Ba3Au4Mg2 [#12]; ML-DFT-r2SCAN; energy of the lowest plasmon mode 7.3 eV
LuAl6Ni2Ge5 [#1]; ML-DFT-r2SCAN; energy of the lowest plasmon mode 16.8 eV
La2Co2Te [P63/mmc]; ML-DFT-r2SCAN; energy of the lowest plasmon mode 12.5 eV
CaNi4Sb [F-43m]; ML-DFT-r2SCAN; energy of the lowest plasmon mode 14.1 eV
MgRhCuAu [#216]; ML-DFT-r2SCAN; energy of the lowest plasmon mode 13.6 eV
Ti2NbP [Pnma]; ML-DFT-r2SCAN; energy of the lowest plasmon mode 20.0 eV
Ti3Mg [#164]; ML-DFT-r2SCAN; energy of the lowest plasmon mode 13.8 eV
MnCoAlGa [#216]; ML-DFT-r2SCAN; energy of the lowest plasmon mode 17.4 eV
In2Fe3Cu [#194]; ML-DFT-r2SCAN; energy of the lowest plasmon mode 13.6 eV
CaLa2Cu2Al7 [#166]; ML-DFT-r2SCAN; energy of the lowest plasmon mode 13.5 eV
Zr3RuRh2 [P4/mmm]; ML-DFT-r2SCAN; energy of the lowest plasmon mode 11.6 eV
La2Ag3AuMg4 [#115]; ML-DFT-r2SCAN; energy of the lowest plasmon mode 10.0 eV
Sr3Mg4Pt4 [#71]; ML-DFT-r2SCAN; energy of the lowest plasmon mode 8.1 eV
SrNi2P2 [#139]; ML-DFT-r2SCAN; energy of the lowest plasmon mode 15.8 eV
Y8Al7Ga7Si12 [#12]; ML-DFT-r2SCAN; energy of the lowest plasmon mode 15.4 eV
Er2MnGe6 [#38]; ML-DFT-r2SCAN; energy of the lowest plasmon mode 16.6 eV
Sc24Al6Ga5Fe3 [F-43m]; ML-DFT-r2SCAN; energy of the lowest plasmon mode 14.1 eV
Ta3Rh4Pd [Pmma]; ML-DFT-r2SCAN; energy of the lowest plasmon mode 12.0 eV
Ag2PdBr5 [#82]; ML-r2SCAN+rVV10; energy of the lowest plasmon mode 2.1 eV
TiNi7 [Fm-3m]; ML-DFT-r2SCAN; energy of the lowest plasmon mode 10.7 eV
Cu2ZnGa [#123]; ML-DFT-r2SCAN; energy of the lowest plasmon mode 14.8 eV
MnRuSb2 [P-3m1]; ML-r2SCAN+rVV10; energy of the lowest plasmon mode 18.3 eV
O2Pd3Mg [#194]; ML-DFT-r2SCAN; energy of the lowest plasmon mode 7.8 eV
Au2Pt7ZnSe3 [#119]; ML-DFT-r2SCAN; energy of the lowest plasmon mode 18.7 eV
CaRuRh [#74]; ML-DFT-r2SCAN; energy of the lowest plasmon mode 9.2 eV
Sr3CaLaZr3Zn2 [#15]; ML-DFT-r2SCAN; energy of the lowest plasmon mode 10.7 eV
Ti2MgCo4Sb3 [P-4m2]; ML-DFT-r2SCAN; energy of the lowest plasmon mode 17.9 eV
ScCa3Sb2 [#107]; ML-DFT-r2SCAN; energy of the lowest plasmon mode 13.0 eV
Ta6Ni3Sn3Te8Se2 [#1]; ML-DFT-r2SCAN; energy of the lowest plasmon mode 18.7 eV
Co4Mg2Ge [#65]; ML-DFT-r2SCAN; energy of the lowest plasmon mode 16.3 eV
Pt3Be2 [#164]; ML-DFT-r2SCAN; energy of the lowest plasmon mode 21.9 eV
Sc4Co5Sb [#166]; ML-DFT-r2SCAN; energy of the lowest plasmon mode 14.9 eV